Values estimated by a neural network for known or invented materials (not calculations)

ML-r2SCAN predicts that largely disordered BaLa on amorphous HfO2 (remark: a learned potential made the glass) has an unrelaxed W_sep of 3.0 J m-2.

ML-r2SCAN predicts that the crystalline OsTiC2/amorphous SiO2 interface (remark: a learned potential made the glass) has an unrelaxed W_sep of 0.6 J m-2.

ML-r2SCAN gives crystalline TiRe on amorphous HfO2 (remark: a learned potential made the glass) an unrelaxed W_sep of 3.8 J m-2.

ML-r2SCAN gives the BiW/amorphous HfO2 interface, with 4.5 interfacial O atoms per nm² (remark: a learned potential made the glass) an unrelaxed W_sep of 1.7 J m-2.